Values estimated by a neural network for real and hypothetical materials (not calculations)

* Sr3BiAlO6 (P21/c): ML-DFT (r2SCAN) effective mass (holes) 1.39 mₑ
* MnCa2Cl6 (P2_1/c, #14): ML-r2SCAN+U+rVV10 effective mass (holes) 10.6 mₑ
* C3H6LiO7P (P-1, #2): ML-r2SCAN+rVV10 effective mass (holes) 13.4 mₑ
* NpSr2O6 (P4_2/nmc, #137): ML-r2SCAN+rVV10 effective mass (holes) 6.3 mₑ
* MnAsO5H (P-1, #2): ML-r2SCAN+U effective mass (holes) 3.7 mₑ
* Ag2SI6 (R-3, #148): ML-r2SCAN+rVV10 effective mass (holes) 1.55 mₑ
* Ta2AgNaO6 (R3, #146): ML-DFT (r2SCAN) effective mass (holes) 4.0 mₑ
* Fr5H3I2 (C2): ML-r2SCAN+rVV10 effective mass (holes) 5.3 mₑ
* Rb3KAl4F16 (P21/m): ML-DFT (r2SCAN) effective mass (holes) 22.1 mₑ
* LiPuClF4 (C2/m): ML-DFT (r2SCAN) effective mass (holes) 7.1 mₑ
* TlMnF6 (P-1): ML-r2SCAN+U effective mass (holes) 2.73 mₑ
* AlCuCOBr4 (P-1, #2): ML-r2SCAN+rVV10 effective mass (holes) 10.7 mₑ